{"formula": "non-crystalline silicon tantalum oxynitride (Ta/(Si+Ta) = 0.03, N/(N+O) = 0.25)", "xc": "ML-HSE", "remark": "a learned potential made the glass", "estimated E_gap (incl. tail states) [eV]": 4.1}
{"formula": "TiC on diamond(001)", "xc": "ML-r²SCAN with HSE06 band edges", "remark": "this method failed a lab check", "Schottky barrier height for electrons [eV]": 3.9}
{"formula": "BaHgI4", "sg": "No. 19", "xc": "ML-r²SCAN+rVV10", "heat of formation [eV/atom]": -1.2}
{"formula": "Sr2O(CN2)", "sg": "No. 62", "case": "(1 0 0)-oriented surface", "xc": "ML-r²SCAN", "E_surf [J/m2]": 0.6}
{"formula": "LiMgAgY", "sg": "No. 216", "xc": "an ML model of the bands' velocities (r²SCAN, with PBEsol's spin-orbit correction)", "unscreened plasma frequency ωp from the r²SCAN functional [eV]": 4.8}
{"formula": "Mg2Ta2O7", "sg": "Cmc21", "case": "interstitial N", "xc": "an ML model of the study of a defect (r²SCAN, against HSE06's band edges)", "remark": "further charges may be stable", "defect formation energy (DFE) with EF at the center of the band gap, under defect-favoring growth conditions [eV]": 4.3}
{"formula": "Zr3Te4", "sg": "No. 12", "xc": "ML-r²SCAN+rVV10", "G [GPa]": 38}
{"formula": "Hf2CuC", "sg": "No. 166", "case": "(0001)-oriented surface", "xc": "ML-r²SCAN", "E_surf [J/m2]": 1.7}
{"formula": "Au", "sg": "Fm-3m", "case": "dilute Sn solute", "xc": "ML-r²SCAN", "heat of solution with respect to the pure elemental solute [eV]": 0.1}
{"formula": "MgGeS2", "sg": "No. 15", "xc": "ML-r²SCAN", "G [GPa]": 38}
{"formula": "amorphous SiO2/HfO2 stack with an oxide layer whose cations are 50% niobium and 50% tellurium", "xc": "ML-r²SCAN", "remark": "a learned potential made the glass; this method failed a lab check; the HfO2 is largely crystalline", "Vth change [V]": -0.64}
{"formula": "non-crystalline silicon tantalum titanium oxynitride (Ta/(Si+Ta+Ti) = 0.37, Ti/(Si+Ta+Ti) = 0.16, N/(N+O) = 0.4)", "xc": "ML-HSE", "remark": "a learned potential made the glass", "estimated E_gap (incl. tail states) [eV]": 3.1}
{"formula": "Ho4O4S3", "sg": "Amm2", "xc": "ML-DD-r²SCANH", "remark": "4f levels left out", "estimated energy band gap [eV]": 3.6}
{"formula": "RbAgNiF6", "sg": "No. 216", "xc": "ML-r²SCAN+U and HSE06", "ε(0)": 8}
{"formula": "Lu/Si(110) interface, with segregated B", "xc": "ML-r²SCAN", "specific interfacial energy [J/m2]": -1.4}
{"formula": "non-crystalline Al0.76Si0.17Mg0.07O1.55", "xc": "ML-r²SCAN", "remark": "a learned potential made the glass", "estimated E_gap (incl. tail states) [eV]": 4.2}
{"formula": "Ti3Ga4S6O6", "sg": "Pm", "xc": "ML-r²SCAN", "clamped-ion dielectric permittivity ε(∞)": 6.0}
{"formula": "Sr2MgRhO5", "sg": "No. 194", "case": "T/K = 300", "xc": "ML-r²SCAN", "isotopically pure κph [W m-1 K-1]": 4}
{"formula": "CaV4Ga2Pt2W", "sg": "No. 44", "xc": "ML-r²SCAN", "estimated energy band gap [eV]": 0.0}
{"formula": "Mg6CdHf(BO3)6", "sg": "No. 148", "case": "(01-12)-oriented surface, from the bulk band edges", "xc": "ML-r²SCAN+U", "ionization energy [eV]": 7.3}
{"formula": "Sr4GaPt", "sg": "No. 83", "xc": "ML-r²SCAN", "G [GPa]": 12}
{"formula": "Hf3Mn/a-ZrO2 gate stack", "xc": "ML-r²SCAN", "remark": "a learned potential made the glass", "work of adhesion Wad for rigid separation [J/m2]": 4.3}
{"formula": "crystalline Os/a-ZrO2 gate stack", "xc": "ML-r²SCAN", "remark": "a learned potential made the glass", "work of adhesion Wad for rigid separation [J/m2]": 1.7}
{"formula": "Nb(110)/1L-SnSe2", "xc": "ML-r²SCAN+rVV10", "work of adhesion W_adh for rigid separation [J/m2]": 6.9}